These calculated values have been blurred a little, so none is exact.

What does approximate HSE06 give for the acceptor level (0/-) below Ec of a La dopant on a Hf site in hafnon (hafnium(IV) silicate)? about 6.83 eV.
The table lists the approximate PBE0 triple acceptor level (2-/3-) below Ec for F on O's site next to a vacancy of O in monoclinic HfO2 (P21/c) (remark: at or just beyond a band edge in HSE06) as about 0.34 eV.
Q: What is the approximate HSE06 double acceptor level (-/2-) below Ec for an In dopant on a Ga site paired with the As vacancy in zinc-blende gallium monoarsenide (F-43m, #216)? A: about 0.04 eV.
Within the approximate HSE06 approximation, the transition level (2+/0) below Ec for a Se dopant on an As site paired with a Si dopant on a Ga site in zinc-blende gallium monoarsenide takes the value about 0.13 eV.
Q: What is the approximate HSE06 transition level (6+/5+) below Ec for a C dopant on an O site paired with the O vacancy in sapphire (aluminum(III) oxide) (remark: C_O–v_O(+6) can rearrange into a lower defect; the host may rearrange around C_O–v_O(+6); C_O–v_O(+6) may not be converged; C_O–v_O(+5) can rearrange into a lower defect; C_O–v_O(+5) may not be converged)? A: about 7.46 eV.
We report the approximate HSE06 donor level (+/0) below Ec for a Ge-vacancy complex in diamond cubic elemental silicon as about 1.29 eV.
Result for F on O's site next to Y on Sn's site in alpha-SnO (P4/nmm) (remark: F_O–Y_Sn(+2) has rearranged away from the named sites; F_O–Y_Sn(0) has rearranged away from the named sites), approximate HSE06 level, transition level (2+/0) below Ec: 1.00 eV.
The entry for Si on the Hf site paired with Si on the Hf site in hafnium(IV) silicate (I41/amd, #141) records the approximate HSE06 transition level (0/2-) below Ec as about 3.1 eV.
Result for In on Ga's site next to S on O's site in beta-Ga2O3 (C2/m) (remark: In_Ga–S_O(+4) may not be converged), approximate HSE06 level, transition level (4+/2+) below Ec: about 3.1 eV.
Note that the approximate HSE06 acceptor level (0/-) below Ec for S on O's site in α-quartz SiO2 (P3221) (remark: at or just beyond a band edge in HSE06) is about -0.69 eV.
System: a B dopant on a Ga site paired with a C dopant on a N site in hexagonal gallium mononitride (remark: B_Ga–C_N(+4) has rearranged away from the named sites; B_Ga–C_N(+3) has rearranged away from the named sites); functional: approximate HSE06; transition level (4+/3+) below Ec: 2.86 eV.
In approximate HSE06, the donor level (+/0) below Ec associated with an Al dopant on a Ge site paired with the O vacancy in α-quartz germanium(IV) oxide (P3121, #152) is 1.7 eV.
With approximate HSE06, the acceptor level (0/-) below Ec for a F dopant on an O site paired with a Zr dopant on an Y site in cubic yttrium sesquioxide is 0.3 eV.
Entry for an Al dopant on a Zr site paired with a Ge dopant on a Zr site in m-zirconium(IV) oxide (remark: the host may rearrange around Al_Zr–Ge_Zr(+1)): approximate HSE06 donor level (+/0) below Ec = about 4.13 eV.
Based on approximate HSE06, the triple donor level (3+/2+) below Ec for Ge on La's site next to Ge on La's site in hexagonal La2O3 (P-3m1) (remark: the host may rearrange around Ge_La–Ge_La(+3)) is estimated at about 4.20 eV.
Within the approximate HSE06 approximation, the double donor level (2+/+) below Ec for a C dopant on a N site paired with a Mg dopant on a Si site in β-trisilicon tetranitride (remark: C_N–Mg_Si can rearrange into a lower defect) takes the value about 5.7 eV.
Next is a Ti dopant on a Hf site paired with the Hf vacancy in hafnon (hafnium(IV) silicate) (remark: Ti_Hf–v_Hf(-4) may not be converged; Ti_Hf–v_Hf(-5) may not be converged), where approximate HSE06 puts the transition level (4-/5-) below Ec at 1.63 eV.
